These calculated values have been blurred a little, so none is exact

* Al2O3 (C2/m), +1 state of diffusing Au interstitials, θ-phase: approximate r2SCAN activation energy for migration (along [0 1 0]) 0.56 eV
* Ge (Fd-3m), C on the Ge site paired with a Ge vacancy [0], diamond-cubic: approximate HSE06 (remark: The final single points moved r2SCAN's barrier by -0.16 eV, so it depends on the k-points, or on which electronic state a run finds; At the lowest form or the saddle a carrier is only weakly bound, and spreads over much of the supercell) long-range migration barrier (in all three dimensions) 2.26 eV
* BN (P63/mmc), C_int with charge -2, hexagonal: approximate HSE06 rate-limiting migration barrier (within the (0 0 1) plane) 1.04 eV
* LaAlO3 (R-3c), Pt on interstitial sites in charge state 0, rhombohedral: approximate HSE06 hopping barrier for long-range diffusion (in all three dimensions) 0.66 eV
* Mo, Re on Mo moving with a neighbouring V_Mo, bcc: approximate r2SCAN rate-limiting migration barrier (in all three dimensions) 1.32 eV
* ZrO2, Pt interstitial in charge state 0, monoclinic: approximate r2SCAN (remark: The lowest form's or the saddle's largest moves, in the smaller cell and then in HSE06, add up to over 0.8 Å, so HSE06's value is less sure) migration barrier (within the (1 0 0) plane) 1.86 eV